Estimated by a model fitted to DFT

At the ML-HSE level, the C–Cl complex (C_O–Cl_i) in bixbyite indium oxide shows a binding energy (positive if they attract) (C_O(+4) + Cl_i(+1) → C_O–Cl_i(+5)) of -0.91 eV.

According to ML-estimated HSE, Ba on Zr's site next to Sc on Zr's site in monoclinic ZrO2 in P21/c has a binding energy (positive if they attract) (Fermi level at mid-gap) of -0.16 eV.

According to estimated HSE, the Li–P complex (Li_Si–P_Si) in α-quartz silica has a binding energy (positive if they attract) (Fermi level at the conduction band's bottom) of -0.19 eV.

At the surrogate HSE level, the N–Sb complex (N_Si–Sb_Si) in zincblende Si0.5Ge0.5 (an ordered alloy) shows a binding energy (positive if they attract) (N_Si(+1) + Sb_Si(+1) → N_Si–Sb_Si(+2)) of -0.1 eV.

According to ML-estimated HSE, the Si–Y complex (Si_O–Y_Al) in alpha-alumina has a binding energy (positive if they attract) (Fermi level at the conduction band's bottom) of 0.54 eV.

According to estimated HSE, the Ga–O complex (Ga_N–O_N) in w-aluminum nitride has a binding energy (positive if they attract) (between neutral defects) of 2.57 eV.

According to ML-HSE, the Ti–Ti complex (Ti_B–Ti_B) in c-boron nitride has a binding energy (positive if they attract) (Ti_B(0) + Ti_B(+1) → Ti_B–Ti_B(+1)) of 0.75 eV.

According to ML-HSE, La on In's site next to S on As's site in CuAu-I ordered InGaAs2 in P-4m2 (an ordered alloy) has a binding energy (positive if they attract) (La_In(0) + S_As(+1) → La_In–S_As(+1)) of 0.24 eV.

At the surrogate HSE level, Sn on W's site next to interstitial Co in 2H-WS2 in P63/mmc shows a binding energy (positive if they attract) (Sn_W(-2) + Co_i(+1) → Sn_W–Co_i(-1)) of 1.08 eV.

At the surrogate HSE level, the B–Se complex (B_Hf–Se_O) in monoclinic hafnium oxide shows a binding energy (positive if they attract) (between neutral defects) of 3.05 eV.

According to ML-HSE, the Sr–Cu complex (Sr_Ga–Cu_i) in wurtzite gallium nitride has a binding energy (positive if they attract) (Fermi level at the valence band's top) of 0.47 eV.

According to surrogate HSE, the As–W complex (As_Ti–W_Ti) in anatase (titanium dioxide) has a binding energy (positive if they attract) (Fermi level at mid-gap) of 0.07 eV.

According to estimated HSE, Cu on Ga's site next to Li on Ga's site in zinc-blende GaAs in F-43m has a binding energy (positive if they attract) (Cu_Ga(0) + Li_Ga(-1) → Cu_Ga–Li_Ga(-1)) of 0.33 eV.

At the ML-HSE level, the C–Cu complex (C_Hf–Cu_Zr) in ordered Hf0.5Zr0.5O2 in Pc (an ordered alloy) shows a binding energy (positive if they attract) (C_Hf(0) + Cu_Zr(-1) → C_Hf–Cu_Zr(-1)) of 1.11 eV.

At the estimated HSE level, Be on C's site next to interstitial Cu in C in Fd-3m shows a binding energy (positive if they attract) (Fermi level at the conduction band's bottom) of 1.3 eV.

According to estimated HSE, the Ca–vacancy pair (Ca_Si–V_Si) in diamond cubic silicon has a binding energy (positive if they attract) (Ca_Si(-1) + v_Si(0) → Ca_Si–v_Si(-1)) of 3.42 eV.

According to ML-HSE, the Mn–Ti complex (Mn_In–Ti_Zn) in IGZO (InGaZnO4) in P2/m (an ordered alloy) has a binding energy (positive if they attract) (Mn_In(+1) + Ti_Zn(+2) → Mn_In–Ti_Zn(+3)) of -0.5 eV.

According to ML-HSE, the Cd–Li complex (Cd_In–Li_i) in zincblende indium phosphide in F-43m has a binding energy (positive if they attract) (Fermi level at the valence band's top) of 0.43 eV.

At the ML-estimated HSE level, the N–Cl complex (N_C–Cl_i) in 4H-silicon carbide in P6_3mc shows a binding energy (positive if they attract) (N_C(+1) + Cl_i(+1) → N_C–Cl_i(+2)) of -0.26 eV.

According to ML-HSE, the Fe–Na complex (Fe_Al–Na_Al) in B3 aluminum arsenide has a binding energy (positive if they attract) (Fe_Al(0) + Na_Al(-2) → Fe_Al–Na_Al(-2)) of 0.13 eV.

At the ML-HSE level, the Bi–Te complex (Bi_Ge–Te_Ge) in diamond-cubic germanium in Fd-3m shows a binding energy (positive if they attract) (Bi_Ge(+1) + Te_Ge(+2) + 2 e⁻ → Bi_Ge–Te_Ge(+1)) of 0.33 eV.

At the surrogate HSE level, the Cl–Ga complex (Cl_O–Ga_Y) in bixbyite yttrium oxide shows a binding energy (positive if they attract) (Cl_O(+1) + Ga_Y(+2) → Cl_O–Ga_Y(+3)) of 1.02 eV.

At the surrogate HSE level, the vacancy–Cl complex (V_Sn–Cl_i) in romarchite (tin monoxide) shows a binding energy (positive if they attract) (Fermi level at the conduction band's bottom) of 1.51 eV.

According to estimated HSE, As on Mo's site next to Ge on Mo's site in 2H-MoS2 in P63/mmc has a binding energy (positive if they attract) (As_Mo(-1) + Ge_Mo(-1) → As_Mo–Ge_Mo(-2)) of -0.2 eV.

At the estimated HSE level, the Mg–Mg complex (Mg_Be–Mg_Be) in wurtzite beryllium oxide shows a binding energy (positive if they attract) (Fermi level at mid-gap) of -0.07 eV.

At the surrogate HSE level, a vacancy of O next to interstitial Na in rhombohedral LaAlO3 in R-3c shows a binding energy (positive if they attract) (Fermi level at the conduction band's bottom) of 0.7 eV.

At the ML-HSE level, the In–La complex (In_Zn–La_Zn) in zincblende zinc selenide shows a binding energy (positive if they attract) (In_Zn(+1) + La_Zn(+1) + e⁻ → In_Zn–La_Zn(+1)) of -0.26 eV.